Estimates, from a fitted model

# ML-estimated Debye temperature Θ_D [kelvins]
I4/mcm N5SnB2, 452
Ce(GaPt)2, 192
ZrAl4.5Ag0.5, 454
TaCo3Sn, 304
SrCu2SnS2Te2, 217
I4mm LaIrB3, 427
CaP2Pt2, 243
SrAl2Zn2, 337
Rb0.7Cu0.3Se, 157
CaCu2Sb0.43As1.57, 240
P-62m ErMgCu, 234
NaGe0.99Si0.01P, 346
LaPd2Sn2, 220
AlCr4Se8, 273
LaNi3Ir4O12, 396
Mn2Sb0.64Bi0.36, 207